{"compound": "ML BiOI in contact with AuIn₂ (111)", "method": "ML-r²SCAN+rVV10", "energy per unit area to separate the interface into unrelaxed slabs [J m-2]": 0.3}
{"compound": "ML GaTe in contact with 1T-TaSe₂", "method": "ML-r²SCAN+rVV10", "energy per unit area to separate the interface into unrelaxed slabs [J m-2]": 0.3}